Surrogate-model predictions

Within ML-predicted r2SCAN+rVV10, cubic LuRh2 (111)/body-centered cubic W (110) is found to have a work of separation per unit area of 5.36 J/m^2.

P-62m Pt2Ge(11-21) on Pm-3m HfIr3(111) was studied in ML-predicted r2SCAN+rVV10, where its work of separation per unit area equals 3.85 J/m^2.

Within ML-predicted r2SCAN+rVV10, Os(0001) on YB-ended YB2(11−21) (aluminium diboride structure) (remark: this method has passed no lab check, and failed one on pairs that react) is found to have an interface separation energy of 4.66 J/m^2.

Within ML-predicted r2SCAN+rVV10, orthorhombic Ag3Sn (001)/orthorhombic Zr3AlN (001) is found to have a work of separation per unit area of 2.26 J/m^2.

orthorhombic LaInO3 (100)/orthorhombic LaYO3 (100) was studied in ML-predicted r2SCAN+rVV10, where its work of separation per unit area equals 2.6 J/m^2.

hexagonal Be (0001)/tetragonal Sm2O2Te (102) was studied in ML-predicted r2SCAN+rVV10 (remark: this method failed a lab check: work of separation), where its work of separation per unit area equals 1.11 J/m^2.

Within ML-predicted r2SCAN+rVV10, cubic HfN (100)/tetragonal AgYTe2 (001) (remark: this method failed a lab check: work of separation) is found to have a work of separation per unit area of 0.85 J/m^2.

Within ML-predicted r2SCAN+rVV10, Im-3m Mo(111) on Fddd TiGe2(010) is found to have a work of separation per unit area of 3.97 J/m^2.